Surrogate-model predictions

compound, method, remark, W_sep [J m⁻²]
cubic TmMg(100)/trigonal MgCl2(0001), ML-predicted r2SCAN+rVV10, this method failed a lab check: work of separation, 0.35
orthorhombic SrHfO3(010)/loellingite FeAs2(101), ML-predicted r2SCAN+rVV10, -, 1.3
Pm-3m MgAg(111) on P-3m1 CaZn2P2(10-11), ML-predicted r2SCAN+rVV10, this method failed a lab check: work of separation, 1.18
cubic LaRu2(100)/bcc V(110), ML-predicted r2SCAN+rVV10, -, 4.17
hexagonal Ta2AlC(0001)/hexagonal Mg(10-11), ML-predicted r2SCAN+rVV10, -, 3.11
Sb(0001)/KBr(110) (rock salt type) interface, ML-predicted r2SCAN+rVV10, this method failed a lab check: a work of adhesion's change between two substrates, 0.23
P63/mmc Zr(10-11) on R-3c InF3(10-14), ML-predicted r2SCAN+rVV10, this method failed a lab check: work of separation, 3.94
MAX-phase V2GaC(0001)/cubic AlAs(110), ML-predicted r2SCAN+rVV10, this method failed a lab check: work of separation, 2.89